Estimates, from a fitted model

# ML-estimated volume per atom V₀ [Å³]; ML-estimated Young's modulus [GPa]; ML-estimated formation enthalpy [eV atom⁻¹]; ML-estimated Debye temperature [K]; ML-estimated thermal conductivity [W/(m K)]
TlBeP3O9: 13.88, 69, -2.41, 383, 1.83
LiCo0.53Mn1.47O4: 9.77, 142, -1.96, 522, 3.25
Pr3Eu6I19: 40.6, 24.7, -1.81, 125, 0.63
Na3O36Pr14S6: 14.11, 108, -2.99, 376, 1.39
Cs2Sc7: 36.1, 29.1, -0.05, 183, 4.18
C2/m Rb1.95K0.05Sb4O11: 15.05, 130, -1.75, 368, 3.71
KAs0.96P0.04O2: 18.00, 31.7, -1.75, 250, 1.50
CoDyTe3: 25.5, 72, -0.84, 200, 1.22
CoF4H2OTl: 12.35, 36.1, -1.75, 228, 1.11
Si2Ru: 13.81, 274, -0.50, 600, 16.8
Cmcm Al2RhSm: 18.88, 112, -0.84, 302, 17.3
Ba5RuSnH4BrO3: 21.3, 60, -1.70, 217, 0.89
Sn0.92Zn0.08As: 24.7, 81, -0.13, 239, 12.7
Bi16Br3La9: 31.0, 60, -1.07, 164, 7.4
GeMnW: 14.07, 234, -0.11, 355, 8.9
Cs2Na0.8Tl0.2TiF6: 17.77, 46.1, -3.32, 257, 0.87